Estimates, from a fitted model

A: Al₆Fe₂Te₁₅Hg₃ has an ML-estimated bulk modulus of 34 GPa.
% NdFeS3: ML-estimated bulk modulus = 68 gigapascals
Sr₂Mn₃Si₆ shows an ML-estimated bulk modulus of around 75 gigapascals.
At ambient conditions the ML-estimated bulk modulus of ZrNiMo is 200 GPa.
Typical value at room temperature, ML-estimated compression modulus of KReO3: 210 GPa
Importantly, the ML-estimated compression modulus of CaZrZn2Ag2F12 is 66 GPa.
-- ML-estimated bulk modulus of ZnSiBi₂Sb is 49 GPa